Machine-learning estimates, not calculations

Calculations on the Y_Zn substitutional defect and the H_i defect side by side in InGaZnO4 [P2/m] (an ordered alloy) with ML-predicted HSE06 yield a binding energy of the pair in charge state +2 of -0.18 eV. Calculations on a complex of a single Ba atom replacing Al and the Ge-on-Al substitution at nearest-neighbour separation in wurtzite AlN with surrogate HSE06 yield an energy gain upon Ba_Al(-1) + Ge_Al(+1) → Ba_Al–Ge_Al(0) of 0.67 eV. Calculations on Y on Ga's site next to a vacancy of Ga in wurtzite GaN [P63mc] with surrogate HSE06 yield a stabilization energy of the pair in Y_Ga(0) + v_Ga(-1) → Y_Ga–v_Ga(-1) of 0.53 eV. Calculations on Ga on O's site next to interstitial N in rutile (TiO2) with surrogate HSE06 yield an energy released by the reaction Ga_O(+5) + N_i(+3) → Ga_O–N_i(+8) of -0.37 eV. Calculations on S on O's site next to Sn on Al's site in θ-Al2O3 with surrogate HSE06 yield a binding energy in the neutral charge state of 0.53 eV. With ML-estimated HSE06, we obtain for a Te_O substitution next to a H_i interstitial in zircon, ZrSiO4 a binding energy associated with Te_O(+4) + H_i(+1) → Te_O–H_i(+5) of -0.79 eV. Calculations on the B_Ga-Ga_i complex in β-Ga2O3 with estimated HSE06 yield a stabilization energy of the pair in B_Ga(0) + Ga_i(+1) → B_Ga–Ga_i(+1) of 1.97 eV. With ML-estimated HSE06, we obtain for F substituting for O paired with an extra, interstitial Cu atom in polar orthorhombic HfO2 a binding energy associated with F_O(-1) + Cu_i(-3) → F_O–Cu_i(-4) of 1.22 eV.